Estimates for ideal, clean interfaces

Formula	Functional	Remark	Interfacial work of separation [J m-2]
lanthanum dihydride (111) grown on lanthanum niobate (22-1)	ML-r2SCAN+rVV10	this method failed a lab check: work of separation	1.54
nickel monoaluminide (110) on top of calcium oxide (001)	ML-r2SCAN+rVV10	this method failed a lab check: a work of adhesion's change between two substrates	0.98
P63/mmc Zr2InN(0001) on Pnnm CrB4(001)	ML-r2SCAN+rVV10	-	4.66
pentatitanium trisilicide (0001) grown on SrSn2As2(0001)	ML-r2SCAN+rVV10	-	2.02